Surrogate-model predictions

compound; functional; remark; work of separation W_sep [J/m^2]
nickel antimonide (10-11) [P63/mmc] on a palladium ditelluride (0001) [P-3m1] substrate; surrogate r²SCAN+rVV10; -; 1.54
Pt2Ge(10-10) [P-62m] on a terbium nitride (100) [Fm-3m] substrate; surrogate r²SCAN+rVV10; this method failed a lab check: work of separation; 2.24
CaAg(001) [Cmcm] on a Si3Ge(112) [P-4m2] [diamond structure (110)] substrate; surrogate r²SCAN+rVV10; this method failed a lab check: work of separation; 2.2
BaNbO3(110) [Pm-3m] on a scandium(III) sulfide (001) [Fddd] substrate; surrogate r²SCAN+rVV10; this method failed a lab check: work of separation; 1.25